formula, space group, system, functional, remark, result
a-B₀.₅₅Si₀.₂₉K₀.₁₆O₁.₄₈, -, -, ML-r²SCAN+rVV10, a learned potential made the glass, formation energy per atom (E_form) -2.7 eV/atom
Na₃GaBi₂ intermetallic, Ibam, (010) facet, ML-r²SCAN+rVV10, -, ionization energy 3.1 eV
HfBe₃FeIr₃ intermetallic, Pm, -, ML-r2SCAN, -, predicted VBM–CBM gap 0.0 eV
YMg2Au, Cmcm, -, ML-r2SCAN, -, predicted VBM–CBM gap 0.0 eV
"BaTiO₃/LaScO₃, (001) orientation, at the in-plane lattice constant of BaSnO₃", -, -, an ML model of a dielectric-dependent hybrid + SOC, this method failed a lab check, valence band step from LaScO₃ to BaTiO₃ 0.4 eV
amorphous Ge14Si19Se46Te21, -, -, an ML model of a learned potential, -, mass density 3.9 g/cc
a-Hf₀.₇₂Al₀.₂₃Y₀.₀₅O₁.₈₆, -, -, ML-r²SCAN+rVV10, a learned potential made the glass, mass density 8.2 g/cc
Ba₃Zn₂GeO₇, P-31m, T/K = 300, ML-r2SCAN, -, isotopically pure lattice thermal conductivity 2.5 W/m·K